Properties predicted by machine learning for real and hypothetical materials (not first-principles results):

We ran ML-DFT (r2SCAN) on ordered Ga₀.₂₅Al₀.₇₅P in I4/mcm and found that its predicted least direct gap is 1.5 eV.
We ran ML-hybrid DFT (HSE06) on Sc₃Zr₅Si₃P₅Se₃₂Cl₂ in P1 and found that its predicted least direct gap is 2.1 eV.
We ran ML-HSE06+D3 on Ga₃AgTeP₂Se in P3₁ and found that its predicted least direct gap is 1.4 eV.
We ran ML-DFT (r2SCAN) on RbNaMgCl₄ in Pnma and found that its predicted least direct gap is 5.6 eV.
When Ca₂InRhO₅ in Cmc2₁ is calculated with ML-hybrid DFT (HSE06), the predicted least direct gap is 3.1 eV.
When CsRbCaBr4 in I4mm is calculated with ML-r2SCAN+rVV10, the predicted least direct gap is 5.0 eV.
We ran ML-r2SCAN+U on Ba₃ZnCu₁₂O₁₆ in P4/mmm and found that its predicted least direct gap is 1.1 eV.
We ran ML-DFT (r2SCAN) on NdNbS4 in P21 (remark: 4f levels left out) and found that its predicted least direct gap is 1.2 eV.
When PtHf5Sn6S24 in P-31m is calculated with ML-rev-vdW-DF2, the predicted least direct gap is 0.7 eV.
When Be₂CdTeS₂ in Cmc2₁ is calculated with ML-r2SCAN+rVV10, the predicted least direct gap is 2.9 eV.
When CaZrNiSO7 in R-3 is calculated with ML-r2SCAN+U+rVV10, the predicted least direct gap is 3.9 eV.
When C₂₄H₃₀N₆O₆S₄ in P1̄ is calculated with ML-hybrid DFT (HSE06), the predicted least direct gap is 3.6 eV.
When barium lithium fluoride (LiBaF₃) in Pm3̄m is calculated with ML-hybrid DFT (HSE06), the predicted least direct gap is 9.1 eV.
When Mn₃ZrS₅ in Cm is calculated with ML-r2SCAN+rVV10, the predicted least direct gap is 0.7 eV.
When C₁₅H₁₈ClRbO₄Pb in P2₁ is calculated with ML-r2SCAN+rVV10, the predicted least direct gap is 4.1 eV.
When SrCaAl₂Hf₂N₆ in P1 is calculated with ML-DFT (r2SCAN), the predicted least direct gap is 3.0 eV.
When Ba₂SiAs₂ in P2₁/c is calculated with ML-r2SCAN+rVV10, the predicted least direct gap is 0.8 eV.
When Sn(OH)Br in P21/c is calculated with ML-r2SCAN+rVV10, the predicted least direct gap is 2.9 eV.
We ran ML-DFT (r2SCAN) on Ba₂Fe₂Se₅ in Pbca and found that its predicted least direct gap is 1.0 eV.
We ran ML-DFT (r2SCAN) on CdIn₂Ga₂CuF₁₆ in P2/m and found that its predicted least direct gap is 1.6 eV.
We ran ML-hybrid DFT (HSE06) on AgGaSnP₂S in Pca2₁ and found that its predicted least direct gap is 1.3 eV.
When U2Zn4P4AuO21 in P-1 is calculated with ML-DFT (r2SCAN), the predicted least direct gap is 1.2 eV.
We ran ML-r2SCAN+rVV10 on C₁₂H₃₂Br₂CuO₁₀ in P1̄ and found that its predicted least direct gap is 1.5 eV.
We ran ML-HSE06+D3 on Ag₂CdGeSeS₃ in P1 and found that its predicted least direct gap is 1.7 eV.